ML-DFT (r2SCAN) predicts that monoclinic Ca3Ga2O6 (001) (P21/c) has a VBM depth below vacuum of 5.3 eV.